Approximate values from a learned model for known or invented materials (not calculations):

Within ML-DFT (r2SCAN), Cr<sub>3</sub>CuC (114) [Cmcm] is found to have a work function of 4.42 eV. Within an ML model of a dielectric-dependent hybrid with spin–orbit coupling, YScO3/LaAl0.25Sc0.75O3 on CaZrO3(001) (remark: this method failed a lab check) is found to have a valence-band offset (YScO<sub>3</sub> minus LaAl<sub>0.25</sub>Sc<sub>0.75</sub>O<sub>3</sub>) of 0.02 eV.